Estimates for ideal, clean interfaces

I-42d CuInSe2(101) on P42/m La2Pd2O5(100) by surrogate r2SCAN+rVV10 -> work of separation (WoS) 1.1 J/m^2
Fm-3m Ca(110) on I-4 Ni3P(110) by surrogate r2SCAN+rVV10 -> work of separation (WoS) 2.31 J/m^2
R-3m Pt2Te3(0001) on P63/m Nb3Se4(10-10) by surrogate r2SCAN+rVV10 -> work of separation (WoS) 0.86 J/m^2
tetragonal Bi2OS2 (001) deposited on orthorhombic BaMgF4 (010) by surrogate r2SCAN+rVV10 -> work of separation (WoS) 0.51 J/m^2
tetragonal NbIr (101) deposited on tetragonal Sn (110) by surrogate r2SCAN+rVV10 -> work of separation (WoS) 2.49 J/m^2
cubic Ag (110) deposited on cubic KF (100) by surrogate r2SCAN+rVV10 (remark: this method failed a lab check: work of separation) -> work of separation (WoS) 0.34 J/m^2
tetragonal Gd2BiO2 (101) deposited on hexagonal ZrB2 (11-20) by surrogate r2SCAN+rVV10 -> work of separation (WoS) 1.85 J/m^2
rhombohedral Ba3V2O8 (01-12) deposited on rhombohedral KLaTe2 (10-14) by surrogate r2SCAN+rVV10 -> work of separation (WoS) 0.55 J/m^2
monoclinic Ni5Ge3 (100) deposited on orthorhombic NiB (010) by surrogate r2SCAN+rVV10 -> work of separation (WoS) 3.54 J/m^2
Fd-3m LaNi2(100) on Fd-3m ZrW2(100) by surrogate r2SCAN+rVV10 -> work of separation (WoS) 4.51 J/m^2
Fm-3m YB12(111) on Pmmn Cu3Al(100) by surrogate r2SCAN+rVV10 -> work of separation (WoS) 3.94 J/m^2
cubic GaAs (110) deposited on cubic VFeSb (100) by surrogate r2SCAN+rVV10 -> work of separation (WoS) 1.57 J/m^2
P63/mmc PtSn(10-10) on R-3c LaAlO3(01-12) by surrogate r2SCAN+rVV10 (remark: this method failed a lab check: work of separation) -> work of separation (WoS) 1.17 J/m^2
cubic ZrMo2 (110) deposited on rhombohedral NiS (11-20) by surrogate r2SCAN+rVV10 -> work of separation (WoS) 3.84 J/m^2
Al3Sc(111) on TiO2(100) (rutile structure) by surrogate r2SCAN+rVV10 (remark: this method failed a lab check: a work of adhesion's change between two substrates) -> interfacial cleavage energy 1.19 J/m^2
orthorhombic HfSi (110) deposited on monoclinic InTaO4 (110) by surrogate r2SCAN+rVV10 (remark: this method failed a lab check: work of separation) -> work of separation (WoS) 2.31 J/m^2
hexagonal NbGe2 (0001) deposited on tetragonal Pd4S (100) by surrogate r2SCAN+rVV10 -> work of separation (WoS) 3.68 J/m^2
P6/mmm ZrB2(11-20) on P4/mmm FePt(100) by surrogate r2SCAN+rVV10 -> work of separation (WoS) 4.68 J/m^2
cubic YH2 (111) deposited on cubic PrB6 (111) by surrogate r2SCAN+rVV10 -> work of separation (WoS) 1.6 J/m^2
tetragonal NbIr (100) deposited on hexagonal ZrTe (11-20) by surrogate r2SCAN+rVV10 -> work of separation (WoS) 3.22 J/m^2
cubic RuAl (100) deposited on orthorhombic Pd3Te2 (110) by surrogate r2SCAN+rVV10 -> work of separation (WoS) 3.53 J/m^2
cubic NbRh3 (110) deposited on cubic YMg (100) by surrogate r2SCAN+rVV10 -> work of separation (WoS) 4.47 J/m^2
Cmcm V2B3(111) on P63/mmc Ti(10-10) by surrogate r2SCAN+rVV10 -> work of separation (WoS) 5.21 J/m^2
cubic FeCo (110) deposited on cubic YNi2 (100) by surrogate r2SCAN+rVV10 -> work of separation (WoS) 3.68 J/m^2